Crystal & Symmetry & Theory & Absolute value of the spin polarization at E$_F$ [%] \\
\hline
SrIr intermetallic & #166 & ML-r2SCAN+rVV10 & 15 \\